This document contains no calculations or measurements, only machine-learned estimates of what each named method would give. Some random noise has been added.

The table lists the surrogate r2SCAN meta-GGA interfacial segregation energy (energy at the preferred interface site, taking the semiconductor interior as zero) for substitutional C on the Ge site at the interface of Ge(110) with an overlayer of AuGa (relaxed from COD 9008926) (remark: an idealized interface) as -0.49 eV.
The short answer is that the surrogate HSE06 hybrid DFT binding energy of the complex for neutral defects (positive if bound) for Zn at the B position paired with Se at the N position in hexagonal boron nitride is 6.3 eV.
The surrogate r2SCAN+rVV10 functional places the relaxed separation work for the Co(0001)/rock salt-type TaN(110) junction incorporating H at an areal density of 12.9 nm^-2 (remark: this method has passed no lab check, and failed one on pairs that react) at 2.4 J m⁻².
The table lists the surrogate r2SCAN meta-GGA energy of segregation (dopant at the optimal interface site minus dopant in the semiconductor) for a single S interstitial at the interface of Si(100) with an overlayer of YSe (remark: an idealized interface) as -3.0 eV.
The short answer is that the surrogate HSE06 hybrid DFT binding energy (positive if they attract) (between neutral defects) for the Ti(i)–S(O) pair in rhombohedral AlLaO3 is 0.8 eV.
Next is CuZn(110)/Ni2B(101) with 9.4e14 Mg atoms per square centimetre between film and substrate (remark: not checked against measurements), where surrogate r2SCAN meta-GGA puts the relaxed adhesion energy (work per area to split the interface, minimized over which surface keeps the impurity) at 2.0 J m⁻².
For the Au-Si pair (Au_i–Si_F) in cubic calcium difluoride, the E_bind (positive means attraction) for neutral defects expected from surrogate HSE06 hybrid DFT is 1.96 eV.
Within surrogate HSE06 hybrid DFT, the pair binding energy (energy released on pairing) for neutral pair from neutral constituents for the Y-Sc pair (Y_Zn–Sc_Zn) in zinc-blende ZnSe (F-43m, No. 216) comes to 0.74 eV.
The table lists the surrogate r2SCAN+rVV10 work of separation (relaxed, with the impurity staying on whichever surface gives the lower energy) for an overlayer of Ni(111) on IrO2(110) with C at a coverage of 1/4 ML at the buried interface (remark: this method has passed no lab check, and failed one on pairs that react) as 2.70 J m⁻².
